CaZr0.75Hf0.25O3/NaSbO3 on KTaO3(001) | an ML model of a dielectric-dependent hybrid + SOC (remark: this method failed a lab check) | conduction band offset ΔE_c (positive if lower in the first layer) -3.6 eV
As2O5 (No. 12) | ML-HSE | estimated band gap 3.7 eV
MgGa2SiP4 (No. 31) | ML-r²SCAN | shear modulus 46 GPa
P4O10 (No. 217) | ML-r²SCAN | isotropic average of the lattice thermal conductivity tensor at 300 K without isotopic disorder (phonon Boltzmann equation, r2SCAN meta-GGA) 5 W/(m K)
amorphous Co63Ca27Ti10 oxide | ML-r²SCAN+rVV10 (remark: a learned potential made the glass) | ρ 4.6 g/cc
amorphous SiO2/HfO2 with an oxide layer of Sm | ML-r²SCAN (remark: a learned potential made the glass; this method failed a lab check; the HfO2 is largely crystalline) | V_th shift -0.49 V
Cs4K6Ag5As5 (No. 13) | ML-r²SCAN+rVV10 (remark: without LO-TO splitting) | top zone-centre optical mode 239 cm-1
Y12Co2BiIr4 (No. 25) | ML-r²SCAN | shear modulus 27 GPa
Ge2TiO (No. 194) | ML-r²SCAN | K_0 113 GPa
ordered Na1.5Cs0.5Te (No. 115) | ML-r²SCAN+rVV10 | hole mass 1.7 m₀
CaSn0.25Ti0.75O3/PbTiO3 on CaSn0.25Ti0.75O3(001) | an ML model of a dielectric-dependent hybrid + SOC (remark: this method failed a lab check) | conduction band offset ΔE_c (positive if lower in the first layer) -0.4 eV
ZnTe (110)/GeSb2Te4 (0001) stack | ML-r²SCAN+rVV10 with HSE06 band edges | valence band offset ΔE_v (positive if lower in the substrate) -0.6 eV
Ba3Ca3Ag3Ge4Ir2Pd3 (No. 123) | ML-r²SCAN | ω_p 2.9 eV
interface between Y3Ge5 and Ga2AsP (110) | ML-r²SCAN | interface energy -0.1 J/m^2
β-AlInxAs1−xO3 (x = 0.25)/β-AlInxGa1−xO3 (x = 0.5) on β-Al0.25Ga1.75O3(001) | an ML model of a dielectric-dependent hybrid + SOC (remark: this method failed a lab check) | valence band offset ΔE_v (positive if lower in the second layer) -0.2 eV
AgSr2InSe4 (No. 121) | ML-r²SCAN | isotropic average of the lattice thermal conductivity tensor at 300 K without isotopic disorder (phonon Boltzmann equation, r2SCAN meta-GGA) 0.6 W/(m K)